Machine-learning estimates, not calculations

crystal	symmetry	case	method	result
Sc2O3	-	interstitial Cu atoms in the +2 charge state, bixbyite	ML-predicted r2SCAN	energy barrier for diffusion (excluding formation) 1.3 eV
WS2	P63/mmc	interstitial Hf, q = +4, bulk 2H	ML-r2SCAN	hopping barrier for long-range diffusion 1.41 eV
BN	F-43m	Ru atom at an interstitial site [0], zinc-blende	ML-r2SCAN	activation energy for migration 1.71 eV
ZnS	F-43m	Ti_i with charge +2, zinc-blende	ML-HSE06	kinetic barrier to long-range diffusion 1.28 eV
cubic SiC	F4̄3m	interstitial vanadium diffusion, 3C, neutral charge state	ML-predicted HSE06	migration barrier 2.59 eV
Pt	Fm-3m	vacancy-assisted S on Pt sites (with V_Pt), fcc	ML-estimated r2SCAN	hopping barrier for long-range diffusion 0.69 eV
InP	-	Pt_i(+2), zinc-blende	surrogate r2SCAN	rate-limiting migration barrier 0.99 eV
monoclinic ZrO2	-	+1 state of interstitial Mo atoms	ML-predicted r2SCAN	energy barrier for diffusion (excluding formation) 2.66 eV